Estimates, from a fitted model

compound | ML-estimated enthalpy of formation [eV/atom]
K3FeF6 = -2.9
intermetallic Mg2ZrIn2Pd = -0.53
Al2C3 (aluminum carbide) = -0.01
Si3Ir5 = -0.56
Cs5Zr4Cl21 (cesium zirconium chloride) = -2.3
InCu2F7 (P21/c) = -2.2
K2Rb3P3Br2F26 = -2.5
Sr10As2Ru4O15 = -2.3